All values below are estimates from a machine-learned model of what the named method would give, not calculations or measurements. Some random noise has been added.

For a layer of Rh(111) on a substrate of Sr2TiO4(001) (K2NiF4 structure) with 13.3 atoms/nm² of Cl sandwiched between them (remark: this method failed a lab check: a work of adhesion's change between two substrates), the relaxed adhesion energy (work per area to split the interface, minimized over which surface keeps the impurity) expected from surrogate r2SCAN+rVV10 is about 0.9 J/m².
Checked the surrogate HSE06 binding energy for an extra Pt atom between lattice sites directly beside P at a site normally held by Y in Y2O3 (remark: all defects neutral) and got 3.4 eV.
Within the surrogate HSE06 approximation, the pairwise binding energy for one Pt atom in an interstitial position taken up by a vacant Si site in SiGe (F-43m) (remark: all defects neutral) takes the value about 3.5 eV.
Density functional theory with surrogate HSE06 puts the binding energy (cost of moving the two defects far apart, all species neutral) for a single Cl interstitial paired with a single Sb atom replacing In at nearest-neighbour distance in In0.5Ga0.5As, with In and Ga in alternate (001) planes (the real alloy is mostly random) at 0.38 eV.
If you need the film-substrate work of separation (including relaxation, with the impurity remaining on the surface where it is more stable) for W(110) on TiN(110) (rock salt structure) with 11.2 atoms of Cl per square nanometre between them (remark: this method has passed no lab check, and failed one on pairs that react), surrogate r2SCAN+rVV10 gives 2.33 J/m².
For the Au_Si substitutional defect and Mn at an interstitial site in adjacent positions in the SiGe lattice, the pair dissociation energy (energy needed to split the neutral pair into isolated neutral defects) expected from surrogate HSE06 is about 1.9 eV.
